Machine-learning estimates, not calculations

| formula | functional | remark | result |
|---|---|---|---|
| monoclinic TaSb$_2$(10-1) on trigonal GeO$_2$(01-11) | surrogate r²SCAN+rVV10 | this method failed a lab check: work of separation | work of interfacial separation 1.65 J m⁻² |
| tetragonal NbRu(101) on cubic GeTe(100) | surrogate r²SCAN+rVV10 | this method failed a lab check: work of separation | work of interfacial separation 2.47 J m⁻² |
| Fm-3m NaBr(100) on Pnma SrSnO3(010) | surrogate r²SCAN+rVV10 | - | work of interfacial separation 1.13 J m⁻² |
| P42/mnm MgF2(100) on Pnma LaYO3(100) | surrogate r²SCAN+rVV10 | - | work of interfacial separation 1.11 J m⁻² |
| tetragonal TaTe$_4$(110) on cubic CdF$_2$(111) | surrogate r²SCAN+rVV10 | this method failed a lab check: work of separation | work of interfacial separation 0.31 J m⁻² |
| P4/nmm InBi(001) on C2/m Y2Si2O7(010) | surrogate r²SCAN+rVV10 | this method failed a lab check: work of separation | work of interfacial separation 0.51 J m⁻² |
| hexagonal Ru(0001) on tetragonal Hf$_2$Ge(112) | surrogate r²SCAN+rVV10 | - | work of interfacial separation 4.43 J m⁻² |
| cubic NbN(100) on defect chalcopyrite ZnIn$_2$Se$_4$(001) | surrogate r²SCAN+rVV10 | this method failed a lab check: work of separation | work of interfacial separation 1.07 J m⁻² |
| P4/mmm Ba2Nb5O9(001) on I4/mmm In(001) | surrogate r²SCAN+rVV10 | - | work of interfacial separation 0.91 J m⁻² |
| Pm-3m TbHg(100) on Pm-3m Ti3InN(100) | surrogate r²SCAN+rVV10 | - | work of interfacial separation 2.71 J m⁻² |
| orthorhombic Pd$_7$Se$_4$(010) on hexagonal YSF(0001) | surrogate r²SCAN+rVV10 | this method failed a lab check: work of separation | work of interfacial separation 0.48 J m⁻² |
| Fm-3m Al(110) on P21/m HfSe3(001) | surrogate r²SCAN+rVV10 | this method failed a lab check: work of separation | work of interfacial separation 0.81 J m⁻² |
| orthorhombic YF$_3$(010) on tetragonal CuGaSe$_2$(110) | surrogate r²SCAN+rVV10 | - | work of interfacial separation 0.34 J m⁻² |
| Zr(0001) on MgWO4(−111) (wolframite structure) | surrogate r²SCAN+rVV10 | this method failed a lab check: a work of adhesion's change between two substrates | work of separation (WoS) 2.86 J m⁻² |
| antifluorite Rh$_2$P(100) on orthorhombic NiSi(001) | surrogate r²SCAN+rVV10 | - | work of interfacial separation 4.76 J m⁻² |
| orthorhombic IrSi(010) on body-centered cubic Mo(110) | surrogate r²SCAN+rVV10 | - | work of interfacial separation 4.49 J m⁻² |